Machine-learning estimates:

We ran ML-r2SCAN+rVV10 on Fe(110) on IrO2(110) (rutile structure) (remark: this method failed a lab check) and found that its ideal work of separation is 3.6 J/m².
We ran ML-r2SCAN+rVV10 on Tb3GdY4H8Br16 [P-6m2] and found that its shear modulus G is 17 GPa.
When a-(SiO₂)₀.₇₄(ZrO₂)₀.₁₅(CaO)₀.₀₈(ZnO)₀.₀₃ is calculated with ML-r2SCAN with HSE06's shift (remark: a learned potential made the glass; this method failed a lab check), the predicted Tauc bandgap Eg is 6.0 eV.
When Y7H2O7F5 [C2/m] is calculated with ML-r2SCAN, the predicted band gap Eg is 4.3 eV.
We ran ML-HSE06 on a Mg4Sb2O(105) slab [I4/mmm] (from the bulk band edges) and found that its ionization energy is 4.3 eV.
When a crystalline Ti3LaN4 gate electrode on amorphous HfO2 is calculated with ML-r2SCAN (remark: a learned potential made the glass), the unrelaxed work of separation is 2.1 J/m².
We ran ML-r2SCAN+rVV10 on a ZrSiTe contact to single-layer WS2 and found that its unrelaxed work of separation W_sep is 0.3 J/m².
When LaTiGa [P4/nmm] is calculated with ML-r2SCAN, the ΔHf is -0.4 eV atom⁻¹.